# Learned estimates of DFT results for known or invented materials (not calculations)

[ML-DFT (r2SCAN)] LaMgPd4Sc2 (Pm): Young's modulus = 69 GPa